a-C-Si (33 at.% Si, balance C, ρ = 2.726 g/cm³) by ML-r²SCAN+rVV10 (remark: a learned potential made the glass) → modulus of elasticity in tension 266 GPa
a-Hf₀.₆₉Sr₀.₃₁O₁.₆₉ by ML-r²SCAN+rVV10 (remark: a learned potential made the glass) → modulus of elasticity in tension 106 GPa
a-Se₀.₅₈Ge₀.₂₂Te₀.₂ by ML-r²SCAN+rVV10 (remark: a learned potential made the glass) → modulus of elasticity in tension 14.9 GPa
amorphous silicon magnesium oxynitride (Si₀.₆₆Mg₀.₃₄O₀.₉₉₂N₀.₄₄₆) by ML-r²SCAN+rVV10 (remark: a learned potential made the glass) → modulus of elasticity in tension 129 GPa